Estimated by a model fitted to DFT

[estimated r2SCAN+rVV10] film of PrCd(100) on V(100): work of separation per unit area = 2.84 J/m2